Learned estimates of DFT results for materials that may not exist

Crystal, Space group, Case, Method, Formation enthalpy [eV]
orthorhombic ThCuYBaS5, Fmmm, "neutral vacancy on the S sublattice (V_{S}), S-rich growth conditions", ML-r2SCAN meta-GGA, 3.55
tetragonal Al3YBa2O8, P4/mmm, "neutral vacancy on the Ba sublattice (V_{Ba}), Ba-rich growth conditions", ML-r2SCAN+U, 8.70
rhombohedral Al4HfGe3O14, R-3m, "neutral vacancy on the O sublattice (V_{O}), O-rich growth conditions", ML-r2SCAN meta-GGA, 4.96
cubic BiSbS, P2_13, "neutral vacancy on the S sublattice (V_{S}), S-rich growth conditions", ML-r2SCAN meta-GGA, 1.53
rhombohedral HgTi6N5, R-3m, "neutral vacancy on the N sublattice (V_{N}), N-rich growth conditions", ML-r2SCAN meta-GGA, 3.14
tetragonal HfCaN2, I-42d, "neutral vacancy on the N sublattice (V_{N}), N-rich growth conditions", ML-r2SCAN meta-GGA, 4.44
hexagonal Pd2PtHf, P6_3/mmc, "neutral vacancy on the Pt sublattice (V_{Pt}), Pt-rich growth conditions", ML-r2SCAN meta-GGA, 2.40
cubic strontium oxide, Fm-3m, "neutral vacancy on the Sr sublattice (V_{Sr}), Sr-rich growth conditions", ML-r2SCAN meta-GGA, 8.42
tetragonal SrB9N, P4_1, "neutral vacancy on the N sublattice (V_{N}), N-rich growth conditions", ML-r2SCAN meta-GGA, 5.16
triclinic Co2SrO4, P1, "neutral vacancy on the O sublattice (V_{O}), O-rich growth conditions", ML-r2SCAN meta-GGA, 2.44
monoclinic Ga9Ir3Ba2, C2/c, "neutral vacancy on the Ga sublattice (V_{Ga}), Ga-rich growth conditions", ML-r2SCAN meta-GGA, 1.50
tetragonal Al2SbAs, I-42d, "neutral vacancy on the Al sublattice (V_{Al}), Al-rich growth conditions", ML-r2SCAN+rVV10, 3.66